Estimated by a model fitted to DFT

compound  method  remark  work of separation W_sep [J/m²]
cubic YB12 (110) deposited on hexagonal Ti2AlC (0001)  ML-predicted r²SCAN+rVV10  -  5.47
Cu(111) on HfO2(001) (baddeleyite structure)  ML-predicted r²SCAN+rVV10  this method failed a lab check: a work of adhesion's change between two substrates  1.07
cubic Ir (110) deposited on tetragonal CaZnF4 (101)  ML-predicted r²SCAN+rVV10  this method failed a lab check: work of separation  1.17
cubic Ni (110) deposited on tetragonal NbGa3 (101)  ML-predicted r²SCAN+rVV10  -  4.3
orthorhombic AuSn4 (001) deposited on hexagonal Zn (0001)  ML-predicted r²SCAN+rVV10  -  0.98
Pm-3m BaNbO3(100) on F-43m NiMnSb(100)  ML-predicted r²SCAN+rVV10  -  2.67
Fdd2 Y3Ge5(011) on Pnma PtGe(011)  ML-predicted r²SCAN+rVV10  -  1.79
cubic Ta (100) deposited on orthorhombic Ca2Si (100)  ML-predicted r²SCAN+rVV10  this method failed a lab check: work of separation  1.81
P63/mmc Ru(10-10) on P6/mmm CoSn(0001)  ML-predicted r²SCAN+rVV10  -  4.63
orthorhombic BaMgF4 (010) deposited on cubic Li2Se (110)  ML-predicted r²SCAN+rVV10  -  0.88
Os (0001) deposited on rock salt-structured SrO (110)  ML-predicted r²SCAN+rVV10  this method failed a lab check: a work of adhesion's change between two substrates  1.28
Pnma Ca2Ge(001) on I-42d SiO2(100)  ML-predicted r²SCAN+rVV10  -  3.09
trigonal SrMg2N2 (0001) deposited on cubic PbF2 (111)  ML-predicted r²SCAN+rVV10  -  0.86
cubic CdSe (100) deposited on trigonal HfS2 (0001)  ML-predicted r²SCAN+rVV10  -  0.27
tetragonal MoSi2 (101) deposited on cubic Mg2Sn (111)  ML-predicted r²SCAN+rVV10  this method failed a lab check: work of separation  1.58
cubic Co2FeAl (100) deposited on orthorhombic V6Si5 (010)  ML-predicted r²SCAN+rVV10  -  4.64